Throughout this document, values are a machine-learned model's estimates of what the named functional would produce, not calculations or measurements. Some random noise has been added.

The ML-HSE06 data give the pair binding energy for neutral defects (positive = bound) for the F-Ca pair (F_i–Ca_Si) in diamond cubic Si as 2.1 eV.
Turning to Mo on B's site next to interstitial Sc in cubic BAs (F-43m), the ML-HSE06 Eb (positive if bound) for neutral defects amounts to 2.7 eV.
For the Ta interstitial next to the H interstitial in tetragonal SnO, we find the ML-HSE06 binding energy (positive if they attract) (between neutral defects) to be about 1.3 eV.
For In on Si's site next to Na on Si's site in zinc-blende SiGe (F-43m, an ordered alloy), the ML-HSE06 binding energy (positive if they attract) (between neutral defects) is 0.1 eV.
If you need the association energy (energy released on pairing) for neutral pair from neutral constituents for Ag on Ge's site next to vanadium on Ge's site in diamond-cubic Ge (Fd-3m), ML-HSE06 gives 0.6 eV.
Turning to Hf-terminated aluminium diboride-structured HfB2 (0001) coated with TiN (001), with S at a coverage of 1/3 ML at the boundary (remark: this method has passed no lab check, and failed one on pairs that react), the ML-r2SCAN+rVV10 relaxed separation work amounts to 0.88 J m-2.
For interstitial F next to interstitial F in bixbyite In2O3 (Ia-3), the ML-HSE06 binding energy of the complex (> 0 is attractive) for neutral pair from neutral constituents is about 0.92 eV.
